# Properties predicted by machine learning for possibly hypothetical materials

TiS<sub>2</sub>(0001) [P-3m1] with a SnSe<sub>2</sub>(0001) [P-3m1] overlayer / ML-r2SCAN+rVV10 with HSE06 band edges / valence band offset (SnSe<sub>2</sub> relative to TiS<sub>2</sub>) -0.5 eV
tetragonal zirconia(001) with a barium hexafluorostannate (01-12) overlayer / ML-r2SCAN+rVV10 with HSE06 band edges / valence band offset (BaSnF<sub>6</sub> relative to ZrO<sub>2</sub>) -2.6 eV
Cu<sub>2</sub>ZnGeSe<sub>4</sub>(001) [I-42m] with a La<sub>2</sub>O<sub>2</sub>Te(103) [I4/mmm] overlayer / ML-r2SCAN+rVV10 with HSE06 band edges / valence band offset (La<sub>2</sub>O<sub>2</sub>Te relative to Cu<sub>2</sub>ZnGeSe<sub>4</sub>) -0.1 eV
KI(110) [Fm-3m] with a HfSe<sub>3</sub>(001) [P2<sub>1</sub>/m] overlayer / ML-r2SCAN+rVV10 with HSE06 band edges / valence band offset (HfSe<sub>3</sub> relative to KI) 0.4 eV
SnO<sub>2</sub>(110) [P4<sub>2</sub>/mnm] with a ZnTe(110) [F-43m] overlayer, fit 2 / ML-r2SCAN+rVV10 with HSE06 band edges / valence band offset (ZnTe relative to SnO<sub>2</sub>) 2.8 eV
Sm<sub>2</sub>O<sub>2</sub>Se(01-11) [P-3m1] with an InSbS<sub>3</sub>(001) [Pnma] overlayer / ML-r2SCAN+rVV10 with HSE06 band edges (remark: 4f levels left out) / valence band offset (InSbS<sub>3</sub> relative to Sm<sub>2</sub>O<sub>2</sub>Se) -0.9 eV
PbSe(100) [Fm-3m] with a BaBr<sub>2</sub>(100) [Pnma] overlayer / ML-r2SCAN+rVV10 with HSE06 band edges / valence band offset (BaBr<sub>2</sub> relative to PbSe) -2.9 eV
SrZrO<sub>3</sub>(100) [Pm-3m] with a BN(0001) [P6<sub>3</sub>/mmc] overlayer, fit 3 / ML-r2SCAN+rVV10 with HSE06 band edges / valence band offset (BN relative to SrZrO<sub>3</sub>) -0.7 eV
CdCN<sub>2</sub>(01-12) [R-3m] with a SrF<sub>2</sub>(110) [Fm-3m] overlayer / ML-r2SCAN+rVV10 with HSE06 band edges / valence band offset (SrF<sub>2</sub> relative to CdCN<sub>2</sub>) -3.9 eV
RbLaSe<sub>2</sub>(10-14) [R-3m] with a ZnSe<sub>2</sub>(100) [Pa-3] overlayer / ML-r2SCAN+rVV10 with HSE06 band edges / valence band offset (ZnSe<sub>2</sub> relative to RbLaSe<sub>2</sub>) 0.4 eV
YCuS<sub>2</sub>(100) [Pnma] with a 4H SiC(10-10) overlayer, fit 2 / ML-r2SCAN+rVV10 with HSE06 band edges / valence band offset (SiC relative to YCuS<sub>2</sub>) -0.3 eV
B(01-12) [R-3m] with a GaP(110) [F-43m] overlayer / ML-r2SCAN+rVV10 with HSE06 band edges / valence band offset (GaP relative to B) -0.6 eV
Sr3P4(010)/potassium tetrachloroplatinate (111) interface / ML-r2SCAN+rVV10 with HSE06 band edges / valence band offset (Sr<sub>3</sub>P<sub>4</sub> relative to K<sub>2</sub>PtCl<sub>4</sub>) 2.0 eV
SrTiO<sub>3</sub>(100) [Pm-3m] with an InN(11-20) [P6<sub>3</sub>mc] overlayer / ML-r2SCAN+rVV10 with HSE06 band edges / valence band offset (InN relative to SrTiO<sub>3</sub>) 1.0 eV
Fm-3m PbF2(111) on P63mc CdS(10-10) / ML-r2SCAN+rVV10 with HSE06 band edges / valence band offset (PbF<sub>2</sub> relative to CdS) -1.4 eV
ZnS(0001)B [P6<sub>3</sub>mc] with a ZrSe<sub>2</sub>(0001) [P-3m1] overlayer / ML-r2SCAN+rVV10 with HSE06 band edges / valence band offset (ZrSe<sub>2</sub> relative to ZnS) 0.5 eV
Ba<sub>2</sub>ZnN<sub>2</sub>(001) [I4/mmm] with a Sr<sub>2</sub>Si(001) [Pnma] overlayer / ML-r2SCAN+rVV10 with HSE06 band edges / valence band offset (Sr<sub>2</sub>Si relative to Ba<sub>2</sub>ZnN<sub>2</sub>) 0.9 eV
HfSiO<sub>4</sub>(110) [I4<sub>1</sub>/amd] with a NiF<sub>2</sub>(100) [P4<sub>2</sub>/mnm] overlayer / ML-r2SCAN+rVV10 with HSE06 band edges / valence band offset (NiF<sub>2</sub> relative to HfSiO<sub>4</sub>) 0.0 eV
ZnF<sub>2</sub>(100) [P4<sub>2</sub>/mnm] with a PbClF(001) [P4/nmm] overlayer / ML-r2SCAN+rVV10 with HSE06 band edges / valence band offset (PbClF relative to ZnF<sub>2</sub>) 1.8 eV
CdTe(110) [F-43m] with an Y<sub>3</sub>Al<sub>5</sub>O<sub>12</sub>(110) [Ia-3d] overlayer / ML-r2SCAN+rVV10 with HSE06 band edges / valence band offset (Y<sub>3</sub>Al<sub>5</sub>O<sub>12</sub> relative to CdTe) -2.4 eV
YN(100) [Fm-3m] with a ZnO(10-10) [P6<sub>3</sub>mc] overlayer / ML-r2SCAN+rVV10 with HSE06 band edges / valence band offset (ZnO relative to YN) -1.7 eV
Lu<sub>2</sub>O<sub>3</sub>(110) [Ia-3] with a MgAl<sub>2</sub>O<sub>4</sub>(110) [Fd-3m] overlayer / ML-r2SCAN+rVV10 with HSE06 band edges / valence band offset (MgAl<sub>2</sub>O<sub>4</sub> relative to Lu<sub>2</sub>O<sub>3</sub>) -0.8 eV
CaSc<sub>2</sub>O<sub>4</sub>(100) [Pnma] with a SnO<sub>2</sub>(100) [P4<sub>2</sub>/mnm] overlayer / ML-r2SCAN+rVV10 with HSE06 band edges / valence band offset (SnO<sub>2</sub> relative to CaSc<sub>2</sub>O<sub>4</sub>) -1.7 eV
Cu<sub>3</sub>NbSe<sub>4</sub>(110) [P-43m] with a BiCuS<sub>2</sub>(001) [Pnma] overlayer, fit 2 / ML-r2SCAN+rVV10 with HSE06 band edges / valence band offset (BiCuS<sub>2</sub> relative to Cu<sub>3</sub>NbSe<sub>4</sub>) -0.5 eV
KDyS<sub>2</sub>(10-14) [R-3m] with a PtGeSe(010) [Pca2<sub>1</sub>] overlayer / ML-r2SCAN+rVV10 with HSE06 band edges (remark: 4f levels left out) / valence band offset (PtGeSe relative to KDyS<sub>2</sub>) 0.5 eV
SrV<sub>2</sub>O<sub>6</sub>(100) [Pnma] with a ZnSe(111)A [F-43m] overlayer / ML-r2SCAN+rVV10 with HSE06 band edges / valence band offset (ZnSe relative to SrV<sub>2</sub>O<sub>6</sub>) 3.5 eV
MoTe<sub>2</sub>(0001) [P6<sub>3</sub>/mmc] with a RbCl(100) [Fm-3m] overlayer / ML-r2SCAN+rVV10 with HSE06 band edges / valence band offset (RbCl relative to MoTe<sub>2</sub>) -2.1 eV
CdTe(100) [F-43m] with a LaOBr(001) [P4/nmm] overlayer / ML-r2SCAN+rVV10 with HSE06 band edges / valence band offset (LaOBr relative to CdTe) -2.7 eV
RbF(100) [Fm-3m] with a GaP(110) [F-43m] overlayer / ML-r2SCAN+rVV10 with HSE06 band edges / valence band offset (GaP relative to RbF) 2.6 eV
Si(100) [Fd-3m] with a Si<sub>3</sub>Ge(112) [P-4m2] [diamond structure (110)] overlayer / ML-r2SCAN+rVV10 with HSE06 band edges / valence band offset (Si<sub>3</sub>Ge relative to Si) 0.2 eV
HoN(100) [Fm-3m] with a LaP(100) [Fm-3m] overlayer, fit 2 / ML-r2SCAN+rVV10 with HSE06 band edges (remark: 4f levels left out) / valence band offset (LaP relative to HoN) 0.4 eV
Ga<sub>2</sub>AsP(112) [P-4m2] [zincblende (110)] with a HfPdSn(110) [F-43m] overlayer / ML-r2SCAN+rVV10 with HSE06 band edges / valence band offset (HfPdSn relative to Ga<sub>2</sub>AsP) 0.5 eV